# Predictions of a model fitted to DFT for known or invented materials (not calculations)

ML-r2SCAN+D4 run on Si3O4 (P2, no. 3) finished: predicted band gap = 1.86 eV
ML-r2SCAN run on (001) Sr2RhSbO6 surface (P2_1/c, no. 14) finished: ionization potential = 3.78 eV
ML-r2SCAN+rVV10 run on Cd2(C2O4)2·7H2O (C2/c, no. 15) finished: hole mass = 11.2 m_e
ML-HSE06 run on Ba2CaCu2CdO6 (P4/mmm), (103) surface, from the bulk band edges finished: ionization potential = 4.55 eV
ML-r2SCAN run on a-SiO2–Al2O3–TiO2 (82.8 mol% SiO2, 7.5 mol% Al2O3, 9.7 mol% TiO2) (remark: a learned potential made the glass) finished: formation energy = -2.95 eV/atom
ML-r2SCAN run on In2BO (Cmcm, no. 63) finished: predicted band gap = 0.00 eV
ML-r2SCAN+rVV10 run on Be3TeSe2 (Cmc21), temperature: 300 finished: mean lattice thermal conductivity with one isotope of each element at 300 K by the Boltzmann equation in r2SCAN = 54 W/(m K)
ML-r2SCAN+rVV10 run on a-ZnO–Al2O3–SnO2–TeO2 (48.1 mol% ZnO, 23.5 mol% Al2O3, 17.3 mol% SnO2, 11.1 mol% TeO2) (remark: a learned potential made the glass) finished: Young's modulus = 111 GPa
ML-HSE06 + SOC run on SiGe (Ge fraction 0.375)/SiGe (Ge fraction 0.96875) heterojunction on Si(001) (remark: this method failed a lab check) finished: electron barrier from the first layer into the second = 0.25 eV
ML-r2SCAN run on ordered CrSb0.75As0.25 (P-6m2, no. 187) finished: predicted band gap = 0.00 eV
ML-r2SCAN run on Y4Ge2TeSe (P63/mmc), (10-10) surface finished: surface energy = 0.88 J/m2
ML-r2SCAN+rVV10 run on orthorhombic Cr3C2(001)/orthorhombic BaAu2P4(011) stack (remark: this method failed a lab check) finished: work of separation = 2.88 J/m²